Rough figures, taken from calculations and perturbed at random

According to approximate HSE, a nearest-neighbor $\mathrm{Ca_{Hf}}$–$\mathrm{Sr_{Hf}}$ pair in m-hafnium(IV) oxide (remark: the host may rearrange around Ca_Hf–Sr_Hf(0); the host may rearrange around Ca_Hf(0); the host may rearrange around Sr_Hf(0)) has a pair binding energy (energy cost of separating the pair) for ($\mathrm{Ca_{Hf}}$-$\mathrm{Sr_{Hf}}$)$^{0}$ from $\mathrm{Ca_{Hf}}^{0}$ + $\mathrm{Sr_{Hf}}^{0}$ of 1.22 eV.